La2RhPtP2 [P-6m2] | ML-r2SCAN meta-GGA | interband ε2 (1.5 eV): 15
Ti2Ni3Si2 [R3m] | ML-r2SCAN meta-GGA | interband ε2 (1.5 eV): 20
NiPd5Zn2 [Pbam] | ML-r2SCAN meta-GGA | interband ε2 (1.5 eV): 28
Y4NiZn3 [Cmmm] | ML-r2SCAN meta-GGA | interband ε2 (1.5 eV): 14
YAuSb2 [P4/nmm] | ML-r2SCAN+rVV10 | interband ε2 (1.5 eV): 22
Y4Ga3Ru2 [P2/m] | ML-r2SCAN meta-GGA | interband ε2 (1.5 eV): 25
Ba4Mg2Zn8Sn3Ge3 [P-4m2] | ML-r2SCAN meta-GGA | interband ε2 (1.5 eV): 18
ScPd6As4 [P-6m2] | ML-r2SCAN meta-GGA | interband ε2 (1.5 eV): 21
Rh3InAs [Pbcm] | ML-r2SCAN meta-GGA | interband ε2 (1.5 eV): 28
La10Sc12Zn3Ag3Sn2 [P3m1] | ML-r2SCAN meta-GGA | interband ε2 (1.5 eV): 28
NbNi4Pd [F-43m] | ML-r2SCAN meta-GGA | interband ε2 (1.5 eV): 44
NbAuW6 [P4/mmm] | ML-r2SCAN meta-GGA | interband ε2 (1.5 eV): 36
Ni2MnSe3 [F-43m] | ML-r2SCAN meta-GGA | interband ε2 (1.5 eV): 9
LaCo2AsIn [Cmcm] | ML-r2SCAN meta-GGA | interband ε2 (1.5 eV): 22
Ni3Cu2Si4 [C2/m] | ML-r2SCAN meta-GGA | interband ε2 (1.5 eV): 23
La2Cd4Fe9Cu9 [I-4m2] | ML-r2SCAN meta-GGA | interband ε2 (1.5 eV): 26
CuNi5Ga2 [Immm] | ML-r2SCAN meta-GGA | interband ε2 (1.5 eV): 29
Mg6InZn6 [Immm] | ML-r2SCAN meta-GGA | interband ε2 (1.5 eV): 39
La7Al3Ir4Pt4Au [Cmmm] | ML-r2SCAN meta-GGA | interband ε2 (1.5 eV): 23
BaCa2Sn [Cmcm] | ML-r2SCAN meta-GGA | interband ε2 (1.5 eV): 15
Hf2Al3 [P63/mmc] | ML-r2SCAN meta-GGA | interband ε2 (1.5 eV): 29
Ca4CrZr3N8 [I4/m] | ML-r2SCAN meta-GGA | interband ε2 (1.5 eV): 3.7
Sc2ZrGa6 [P6/mmm] | ML-r2SCAN meta-GGA | interband ε2 (1.5 eV): 23
CoRuP2 [Pmn21] | ML-r2SCAN meta-GGA | interband ε2 (1.5 eV): 19